Surrogate-model predictions

1. P42/mnm MoO2(100) on Cmcm YGe3(010): surrogate r²SCAN+rVV10 W_sep 2.6 J m⁻²
2. magnesium scandium sulfide (100) on calcium peroxide (001): surrogate r²SCAN+rVV10 W_sep 0.4 J m⁻²